orthorhombic W2Ir2LiC (Cmcm, no. 63) by ML-r²SCAN => plasma frequency ωp 4.44 eV
a-Co92Sn8 by ML-r²SCAN (remark: a learned potential made the glass; the modulus is about 15% above a fully relaxed glass's) => tensile modulus 141 GPa
tetragonal NbGaCa2O6 (I4/m, no. 87) by ML-r²SCAN+U => optical dielectric constant 4.40
monoclinic HfSnP2O8 (C2/m, no. 12) by ML-r²SCAN => electron effective mass m* 1.58 m_e
silicon tantalum oxynitride glass (Ta/(Si+Ta) = 0.22, N/(N+O) = 0.4) by an ML model of a learned potential => density 3.94 g/cc
rhombohedral GeSbP3O12 (R-3, no. 148) by ML-r²SCAN => electron effective mass m* 0.75 m_e
monoclinic ThHfO4 (C2/c, no. 15) by ML-B3LYP => optical dielectric constant 4.25
Al3CaB5 (Cmcm) by ML-r²SCAN => electrical resistivity at 300 K 12.7 μΩ cm
monolayer GaSe on Ta(111) by ML-r²SCAN+rVV10 with HSE06 band edges (remark: this method failed a lab check) => barrier height ΦBn 1.78 eV
orthorhombic Zn2Y2Se5 (C222_1, no. 20) by ML-r²SCAN+rVV10 (remark: without LO-TO splitting) => highest phonon wavenumber at q = 0 (without LO–TO splitting) 259 cm⁻¹
rhombohedral TaAs6O12 (R-3, no. 148) by ML-r²SCAN => incompressibility 20.0 GPa
cubic Co2Ta4C (Fd-3m, no. 227) by ML-r²SCAN => incompressibility 250 GPa
trigonal Sb4As2Se3S6 (P-3m1, no. 164), temperature: 300 by ML-r²SCAN+rVV10 => lattice contribution to the thermal conductivity at 300 K (directional average, single isotope per element, r2SCAN + BTE) 1.32 W m⁻¹ K⁻¹
tetragonal Ga2LaSi2 (I4/mmm, no. 139), Ga hopping between interstitial positions, path: the easiest by ML-r²SCAN on a learned potential's paths => diffusion energy barrier 0.29 eV
monoclinic Ga7AlN8 (Cm, no. 8), V_N by ML-HSE06 (remark: further charges may be stable) => (0/+) defect level above the top of the valence band 3.14 eV
tetragonal Ti4Sr3ZnO12 (P4/mmm, no. 123) by ML-DD-r²SCANH with spin-orbit coupling => predicted band gap 3.71 eV
rhombohedral Pb3LiK3O8 (R-3m, no. 166), absolute temperature 300 K by ML-r²SCAN+U => isotopically pure κph 2.61 W m⁻¹ K⁻¹
RuAl(110)/rock salt-structured MgO(001) interface by ML-r²SCAN+rVV10 with HSE06 band edges => barrier height ΦBn 3.46 eV
non-crystalline Hf0.45Zr0.28B0.22Te0.05O1.59N0.2 by ML-r²SCAN+rVV10 (remark: a learned potential made the glass) => tensile modulus 124 GPa
orthorhombic NbB(010)/rhombohedral Al2O3(0001) stack by ML-r²SCAN+rVV10 with HSE06 band edges (remark: this method failed a lab check) => barrier height ΦBn 3.41 eV
rhombohedral Ba2NF(10-14) grown on cubic ZnGa2O4(100) by ML-r²SCAN+rVV10 with HSE06 band edges => valence band offset (film relative to the substrate) 3.26 eV
orthorhombic Fe4LaGe2 (Pnnm, no. 58), (110) face by ML-RPBE => hydrogen adsorption energy calculated with the RPBE functional -0.54 eV
orthorhombic AgNiGa2CaF11 (Pmm2, no. 25) by ML-r²SCAN+U (remark: without LO-TO splitting) => highest phonon wavenumber at q = 0 (without LO–TO splitting) 596 cm⁻¹
tetragonal SnSr2O4 (I4/mmm, no. 139) by ML-r²SCAN => electron effective mass m* 0.38 m_e
trigonal SrNa2O2 (P-3m1, no. 164) by ML-r²SCAN => optical dielectric constant 3.07
monoclinic IrPbF7 (P2_1/m, no. 11), (010) face by ML-r²SCAN => IP 8.11 eV
Ba2YSbO6 (P21/c), neutral Sb vacancy, Sb-rich by ML-r²SCAN => formation energy 12.14 eV
triclinic MnAlBMoO7 (P-1, no. 2) by ML-r²SCAN+U => modulus of rigidity 84 GPa
non-crystalline HfO2-SiO2 (molar ratio 57:43) by ML-r²SCAN+rVV10 (remark: a learned potential made the glass) => E_form -3.36 eV/atom
BePI (P63/mmc), (10-12) surface by ML-r²SCAN => surface energy γ 0.17 J m-2
orthorhombic Sc2GeSe (Fmmm, no. 69), V_Sc^0, scandium chemical potential at its upper limit by ML-r²SCAN => formation energy 3.52 eV
Na/Cd2SeTe(110) stack by ML-r²SCAN => interfacial energy σ -2.61 J m-2